About these data: all values are estimated by a machine-learned model of the named method and are neither calculated nor measured. Some random noise has been added.

Here the interfacial work of separation (both surfaces relaxed, impurity retained by the one that binds it more strongly) for the Ag(111)/Zr-ended CaZrO3(010) (orthorhombic perovskite structure) interface with Mn at a dose of 4.2e14 cm^-2 (remark: not checked against measurements) is given by ML-r2SCAN as 1.2 J/m2.
The ML-HSE06 prediction for the binding energy (cost of moving the two defects far apart, all species neutral) of Re substituting for Si and a single Br atom replacing Si side by side in silicon is 1.73 eV.
The value we adopt for the ML-HSE06 neutral complex binding energy of the 1NN complex of the Cr interstitial with Sr at a site normally held by Ga in InGaAs2 is 1.3 eV.
This section concerns Mo(110) on NbC(001) (rock salt structure) with 3.0 B atoms per square nanometre trapped beneath the film (remark: not checked against measurements), whose work of separation in ML-r2SCAN is 2.71 J/m2.
We consider an interface between Sr5Si3 and SiGe(001) containing an extra Co atom between lattice sites (remark: an idealized interface), for which the ML-r2SCAN interface segregation energy is about -1.4 eV.
Entry for the 1NN complex of a substitutional N atom with S substituting for Ge in germanium: ML-HSE06 pair binding energy (neutral charge states, negative if unbound) = 1.84 eV.
In this work, the relaxed separation energy per unit area for the Au(111)/pseudobrookite-type Ta3N5(011) junction incorporating 8.0 atoms/nm² of H (remark: this method failed its lab check) at the ML-r2SCAN+rVV10 level is 0.38 J/m².
Going by ML-r2SCAN+rVV10, the interfacial work of separation for RuAl(110) on ζ-Fe2N-type Mo2C(111) with C at 0.21 monolayer coverage where the two meet (remark: this method has passed no lab check, and failed one on pairs that react) should be 3.7 J/m2.
For a complex of a monovacancy and the Ru_Si substitutional defect at nearest-neighbour separation in Si (Fd-3m), the ML-HSE06 neutral-pair binding energy (positive when the pair is more stable than its separate neutral parts) is 2.30 eV.
If ML-HSE06 is used for Sr on a host lattice site and an interstitial F atom side by side in silicon, the resulting pair binding strength (energy by which the neutral pair lies below its separate neutral constituents) is 2.6 eV.
The ML-r2SCAN+rVV10 prediction for the relaxed separation work (lower of the values for leaving the impurity on the film or on the substrate) of the CuAu(101)-on-Si-ended X1 oxyorthosilicate-type La2SiO5(010) interface carrying C at a dose of 6.5e14 cm^-2 (remark: this method failed a lab check: a work of adhesion's change between two substrates) is 0.37 J/m².
With ML-r2SCAN, the interfacial segregation energy for interstitial Ru at an interface site in the Co/Ge(110) stack (remark: an idealized interface) is -3.1 eV.
The ML-r2SCAN prediction for the relaxed separation work (lower of the values for leaving the impurity on the film or on the substrate) of Pb(001) in contact with NiSi(011) (MnP structure) across an interface containing H at a coverage of 1.31 ML (remark: not checked against measurements) is 0.0 J/m².
We consider Pt3Sn(111) bonded to fluorite-type CaF2(111) with 7.9 atoms/nm² of Cl in between (remark: not checked against measurements), for which the ML-r2SCAN work of separation (relaxed, with the impurity staying on whichever surface gives the lower energy) is 0.07 J/m².
The entry for the Lu/SiGe(110) heterointerface hosting an extra Ti atom between lattice sites (remark: an idealized interface) records the ML-r2SCAN segregation energy (energy change on moving the dopant from inside the semiconductor to its most stable interface site) as -2.1 eV.
